ML estimates for known or invented materials (not calculations)

1. amorphous silicon magnesium scandium yttrium oxynitride (Mg/(Si+Mg+Sc+Y) = 0.3, Sc/(Si+Mg+Sc+Y) = 0.24, Y/(Si+Mg+Sc+Y) = 0.08, N/(N+O) = 0.11): an ML model of a learned potential density (d) 3.23 g/cm^3
2. SrAl2O(BO3)2 (R32), B on Al's site, in the growth that favours it most: ML-r²SCAN with HSE06 band edges (remark: further charges may be stable) defect formation energy E^f for a mid-gap Fermi level 0.98 eV